Neural-network predictions for materials that may not exist (not simulated directly)

Calculations on InGd7O12 in I212121, No. 24 (T = 300 K) with ML-r2SCAN yield an isotopically pure lattice thermal conductivity of 8.9 W/mK.

With ML-r2SCAN+rVV10, we obtain for Rb2Mg5Sb4 in Cmcm an isotopically pure average lattice thermal conductivity at 300 K (r2SCAN, BTE) of 1.25 W/mK.

With ML-r2SCAN+rVV10, we obtain for ZrSiTe4 in Cmc21 an isotopically pure average lattice thermal conductivity at 300 K (r2SCAN, BTE) of 4.4 W/mK.

With ML-r2SCAN, we obtain for ZnIn3As3Te in R3m an isotopically pure average lattice thermal conductivity at 300 K (r2SCAN, BTE) of 10.7 W/mK.